# Approximate values from a learned model for known or invented materials (not calculations)

Ge–Si–Sb–Te glass (8 at.% Ge, 4 at.% Si, 4 at.% Sb and 84 at.% Te) | an ML model of a learned potential | density: 5.52 g/cm³
Si₀.₄₃Al₀.₃₂Sc₀.₂₅Ox glass | an ML model of a learned potential | density: 2.75 g/cm³
silicon yttrium strontium oxynitride glass (Si₀.₆Y₀.₂₇Sr₀.₁₃O₁.₀₁₇N₀.₄₇₉) | an ML model of a learned potential | density: 3.69 g/cm³
Al₀.₆₂Si₀.₂₅Y₀.₁₃Ox glass | an ML model of a learned potential | density: 3.07 g/cm³
silicon yttrium oxynitride glass (Si₀.₆₈Y₀.₃₂O₁.₂₄₉N₀.₃₉₄) | an ML model of a learned potential | density: 3.47 g/cm³
amorphous Sb43Si11Te27Se19 | an ML model of a learned potential | density: 5.20 g/cm³
Sc–Ge–Se glass (16 at.% Sc, 21 at.% Ge and 63 at.% Se) | an ML model of a learned potential | density: 4.09 g/cm³
amorphous Sb80Y20 oxide | an ML model of a learned potential | density: 4.57 g/cm³
La₀.₄₇Si₀.₃₁Ta₀.₂₂Ox glass | an ML model of a learned potential | density: 5.64 g/cm³
As–Sb–Te–Se glass (10 at.% As, 17 at.% Sb, 52 at.% Te and 21 at.% Se) | an ML model of a learned potential | density: 5.56 g/cm³
titanium silicon strontium oxynitride glass (Ti₀.₅₆Si₀.₂₈Sr₀.₁₆O₁.₆₇₉N₀.₁₀₇) | an ML model of a learned potential | density: 3.78 g/cm³
amorphous Si92Gd8 oxynitride with 32% N | an ML model of a learned potential | density: 2.85 g/cm³
amorphous Ge33S67 | an ML model of a learned potential | density: 2.43 g/cm³
amorphous S71Y29 oxide | an ML model of a learned potential | density: 3.39 g/cm³
silicon tantalum yttrium oxynitride glass (Si₀.₆₂Ta₀.₃Y₀.₀₈O₁.₅₈₇N₀.₃₄₈) | an ML model of a learned potential | density: 4.24 g/cm³
silicon yttrium magnesium oxynitride glass (Si₀.₈₂Y₀.₁Mg₀.₀₈O₀.₉₅₅N₀.₆₁) | an ML model of a learned potential | density: 2.95 g/cm³
amorphous Si42La35Al15Sc8 oxide | an ML model of a learned potential | density: 4.10 g/cm³
Si₀.₄₅Al₀.₃₃Y₀.₂₂Ox glass | an ML model of a learned potential | density: 3.11 g/cm³
Si₀.₇Al₀.₂₂Ta₀.₀₈Ox glass | an ML model of a learned potential | density: 2.67 g/cm³
Al₀.₃₃Mg₀.₂₆Sc₀.₂₄Si₀.₁₇Ox glass | an ML model of a learned potential | density: 3.04 g/cm³
silicon aluminum tantalum oxynitride glass (Si₀.₆₆Al₀.₃Ta₀.₀₄O₁.₃₆N₀.₃₄) | an ML model of a learned potential | density: 2.82 g/cm³
amorphous Se67Sr33 oxynitride with 26% N | an ML model of a learned potential | density: 4.06 g/cm³
silicon titanium aluminum oxynitride glass (Si₀.₈₁Ti₀.₁Al₀.₀₉O₁.₇₈₄N₀.₁₁₄) | an ML model of a learned potential | density: 2.33 g/cm³
germanium tantalum oxynitride glass (Ge₀.₇₄Ta₀.₂₆O₁.₂₀₂N₀.₆₁₉) | an ML model of a learned potential | density: 5.01 g/cm³